Estimated by a model fitted to DFT

{"compound": "cubic ZrB12(100)/orthorhombic NaMgF3(010) stack", "method": "ML-predicted r2SCAN+rVV10", "remark": "this method failed a lab check: work of separation", "work of separation (WoS) [J/m^2]": 1.04}
{"compound": "tetragonal NbIr(101)/hexagonal HfB2(10-11) stack", "method": "ML-predicted r2SCAN+rVV10", "work of separation (WoS) [J/m^2]": 4.32}
{"compound": "tetragonal Nb3Si(110)/cubic Au(110) stack", "method": "ML-predicted r2SCAN+rVV10", "work of separation (WoS) [J/m^2]": 3.78}
{"compound": "Fm-3m SrF2(110) on Pbca PdSe2(001)", "method": "ML-predicted r2SCAN+rVV10", "work of separation (WoS) [J/m^2]": 0.34}
{"compound": "cubic Pb(100)/cubic Nb3Al2C(110) stack", "method": "ML-predicted r2SCAN+rVV10", "work of separation (WoS) [J/m^2]": 1.91}
{"compound": "Rh(001) on TaN(11−20) (ε-TaN structure)", "method": "ML-predicted r2SCAN+rVV10", "remark": "this method has passed no lab check, and failed one on pairs that react", "interfacial cleavage energy [J/m^2]": 3.13}
{"compound": "cubic NdHg(110)/cubic MgAu(111) stack", "method": "ML-predicted r2SCAN+rVV10", "work of separation (WoS) [J/m^2]": 1.94}
{"compound": "tetragonal HfSiS(001)/cubic Ge(100) stack", "method": "ML-predicted r2SCAN+rVV10", "remark": "this method failed a lab check: work of separation", "work of separation (WoS) [J/m^2]": 0.76}
{"compound": "orthorhombic Ga(100)/trigonal Ta2C(01-11) stack", "method": "ML-predicted r2SCAN+rVV10", "work of separation (WoS) [J/m^2]": 2.65}
{"compound": "orthorhombic InI(010)/cubic CaO(100) stack", "method": "ML-predicted r2SCAN+rVV10", "work of separation (WoS) [J/m^2]": 0.43}
{"compound": "cubic NdSb(100)/SiO2(001) (I-42d) stack", "method": "ML-predicted r2SCAN+rVV10", "remark": "this method failed a lab check: work of separation", "work of separation (WoS) [J/m^2]": 1.62}
{"compound": "cubic ZrRu(111)/cubic Co(111) stack", "method": "ML-predicted r2SCAN+rVV10", "work of separation (WoS) [J/m^2]": 3.99}
{"compound": "Cu(111) on LiCl(001) (rock salt type)", "method": "ML-predicted r2SCAN+rVV10", "remark": "this method failed a lab check: a work of adhesion's change between two substrates", "interfacial cleavage energy [J/m^2]": 0.37}
{"compound": "cubic Na2S(110)/cubic Mg2Si(110) stack", "method": "ML-predicted r2SCAN+rVV10", "work of separation (WoS) [J/m^2]": 1.34}
{"compound": "cubic Mo3Al2C(100)/cubic MgTe2(100) stack", "method": "ML-predicted r2SCAN+rVV10", "remark": "this method failed a lab check: work of separation", "work of separation (WoS) [J/m^2]": 1.88}
{"compound": "Pm-3m RuAl(100) on Pm-3n Mo3Si(100)", "method": "ML-predicted r2SCAN+rVV10", "work of separation (WoS) [J/m^2]": 6.01}
{"compound": "cubic BaSnO3(110)/tetragonal AcOCl(001) stack", "method": "ML-predicted r2SCAN+rVV10", "work of separation (WoS) [J/m^2]": 1.25}
{"compound": "cubic YSe(100)/cubic CsPbBr3(100) stack", "method": "ML-predicted r2SCAN+rVV10", "remark": "this method failed a lab check: work of separation", "work of separation (WoS) [J/m^2]": 0.82}
{"compound": "Pb(001) on Ti-terminated CaTiO3(010) (orthorhombic perovskite type)", "method": "ML-predicted r2SCAN+rVV10", "remark": "this method failed a lab check: a work of adhesion's change between two substrates", "interfacial cleavage energy [J/m^2]": 0.45}
{"compound": "hexagonal MoN(11-20)/cubic Mg2Sn(111) stack", "method": "ML-predicted r2SCAN+rVV10", "remark": "this method failed a lab check: work of separation", "work of separation (WoS) [J/m^2]": 1.86}
{"compound": "tetragonal BiOI(001)/tetragonal BaMoO4(001) stack", "method": "ML-predicted r2SCAN+rVV10", "work of separation (WoS) [J/m^2]": 0.32}
{"compound": "Ag(001) on In2O3(01−12) (corundum structure)", "method": "ML-predicted r2SCAN+rVV10", "remark": "this method failed a lab check: a work of adhesion's change between two substrates", "interfacial cleavage energy [J/m^2]": 1.29}
{"compound": "P4/mmm TiAl(101) on Fm-3m HoAs(100)", "method": "ML-predicted r2SCAN+rVV10", "work of separation (WoS) [J/m^2]": 1.79}
{"compound": "tetragonal BaHBr(001)/rhombohedral BaTiF6(10-10) stack", "method": "ML-predicted r2SCAN+rVV10", "work of separation (WoS) [J/m^2]": 0.26}